Surrogate-model predictions

| Crystal | Functional | Remark | Work of separation [J/m²] |
|---|---|---|---|
| Fm-3m InTe(100) on R-3m AgScO2(01-12) | ML-r2SCAN+rVV10 | this method failed a lab check: work of separation | 0.6 |
| I41md NbAs(001) on P-3m1 AgScSe2(10-10) | ML-r2SCAN+rVV10 | this method failed a lab check: work of separation | 2.4 |
| Pnma YScO3(100) on Cmc21 Bi2SiO5(110) | ML-r2SCAN+rVV10 | - | 1.3 |
| orthorhombic V3B4 (001) on top of cubic LaMg (100) | ML-r2SCAN+rVV10 | - | 2.4 |
| fcc Al (110) on top of rhombohedral Sb (01-15) | ML-r2SCAN+rVV10 | - | 0.9 |
| hexagonal Cr2AlC (10-10) on top of fcc Ag (110) | ML-r2SCAN+rVV10 | - | 1.8 |
| tetragonal HfSiS (001) on top of tetragonal TiAl (101) | ML-r2SCAN+rVV10 | - | 1.7 |
| L21 Co2FeAl (110) on top of cubic RuSi (110) | ML-r2SCAN+rVV10 | this method failed a lab check: work of separation | 4.2 |
| cubic MgAu (100) on top of orthorhombic Zr3AlN (001) | ML-r2SCAN+rVV10 | - | 3.1 |
| perovskite Ti3AlC (100) on top of rock-salt CdO (100) | ML-r2SCAN+rVV10 | this method failed a lab check: work of separation | 2.7 |
| fcc Al (111) on top of rock-salt LiI (110) | ML-r2SCAN+rVV10 | this method failed a lab check: work of separation | 0.3 |
| interface between Tl (0001) and BaO-terminated BaSnO3 (001) | ML-r2SCAN+rVV10 | this method failed a lab check: a work of adhesion's change between two substrates | 0.6 |
| trigonal Ni2In3 (01-11) on top of orthorhombic BaPdS2 (010) | ML-r2SCAN+rVV10 | this method failed a lab check: work of separation | 0.9 |
| rhombohedral CaCO3 (10-14) on top of cubic SrO (100) | ML-r2SCAN+rVV10 | - | 0.5 |
| tetragonal Ta2Si (101) on top of rhombohedral LiRhO2 (10-14) | ML-r2SCAN+rVV10 | this method failed a lab check: work of separation | 3.5 |
| rhombohedral PdCoO2 (0001) on top of trigonal GeO2 (10-10) | ML-r2SCAN+rVV10 | this method failed a lab check: work of separation | 3.8 |
| cubic TiRu (111) on top of cubic LaCd (111) | ML-r2SCAN+rVV10 | - | 3.3 |
| orthorhombic Mo2C (101) on top of trigonal MgCl2 (0001) | ML-r2SCAN+rVV10 | this method failed a lab check: work of separation | 0.5 |
| interface between Nb (110) and Ni2Si (210) | ML-r2SCAN+rVV10 | this method has passed no lab check, and failed one on pairs that react | 4.4 |
| La(001) on HfO2(110) (polar orthorhombic hafnia structure) | ML-r2SCAN+rVV10 | this method failed a lab check: a work of adhesion's change between two substrates | 1.9 |
| B2 ErMg (111) on top of rhombohedral KLaTe2 (0001) | ML-r2SCAN+rVV10 | this method failed a lab check: work of separation | 0.6 |
| Y(0001) on B-ended HfB2(0001) (aluminium diboride structure) | ML-r2SCAN+rVV10 | this method has passed no lab check, and failed one on pairs that react | 5.3 |
| interface between Rh (001) and BaO (110) | ML-r2SCAN+rVV10 | this method failed a lab check: a work of adhesion's change between two substrates | 1.6 |
| orthorhombic SrRuO3 (010) on top of tetragonal InGaP2 (112) [zincblende (110)] | ML-r2SCAN+rVV10 | this method failed a lab check: work of separation | 1.1 |
| CuZn(110) on TiSi2(111) (C49 structure) | ML-r2SCAN+rVV10 | this method has passed no lab check, and failed one on pairs that react | 2.3 |
| R-3m Sb(01-15) on P63mc CdS(11-20) | ML-r2SCAN+rVV10 | this method failed a lab check: work of separation | 0.5 |
| antiperovskite Ti3AlN (111) on top of cubic C (111) | ML-r2SCAN+rVV10 | this method failed a lab check: work of separation | 6.2 |
| fcc Cu (110) on top of cubic LaNi2 (100) | ML-r2SCAN+rVV10 | - | 3.1 |
| tetragonal Y2BiO2 (001) on top of ε-ZnO2H2 (001) | ML-r2SCAN+rVV10 | this method failed a lab check: work of separation | 2 |
| tetragonal NbP (101) on top of hexagonal Hf5Ge3 (10-11) | ML-r2SCAN+rVV10 | - | 3.6 |
| hexagonal Be (0001) on top of rhombohedral MgPdF6 (01-12) | ML-r2SCAN+rVV10 | this method failed a lab check: work of separation | 2.8 |
| tetragonal TiAl (110) on top of trigonal SrMg2Sb2 (0001) | ML-r2SCAN+rVV10 | this method failed a lab check: work of separation | 1.3 |